Surrogate-model predictions

Calculations on the CoGa (111)/Ni3Se2 (10-11) interface with ML-estimated r2SCAN+rVV10 yield a W_sep of 2.1 J/m².
With ML-estimated r2SCAN+rVV10, we obtain for P6/mmm ZrB2(11-20) on P-4m2 Si3Ge(110) [diamond structure (100)] (remark: this method failed a lab check: work of separation) a W_sep of 3.1 J/m².
With ML-estimated r2SCAN+rVV10, we obtain for the TaB2 (0001)/Sb2TeSe2 (0001) interface (remark: this method failed a lab check: work of separation) a W_sep of 2.5 J/m².
With ML-estimated r2SCAN+rVV10, we obtain for the Bi (0001)/La2O2S (0001) interface (remark: this method failed a lab check: work of separation) a W_sep of 0.4 J/m².
With ML-estimated r2SCAN+rVV10, we obtain for P63/mmc Re(0001) on Fm-3m NiSi2(111) a W_sep of 4 J/m².
With ML-estimated r2SCAN+rVV10, we obtain for the TiC (100)/ZnFe2O4 (100) interface (remark: this method failed a lab check: work of separation) a W_sep of 1.9 J/m².
With ML-estimated r2SCAN+rVV10, we obtain for Fm-3m Cu(100) on P6/mmm ScB2(11-20) a W_sep of 3.5 J/m².
With ML-estimated r2SCAN+rVV10, we obtain for the NbGa3 (001)/Cu3TaS4 (100) interface (remark: this method failed a lab check: work of separation) a W_sep of 1.7 J/m².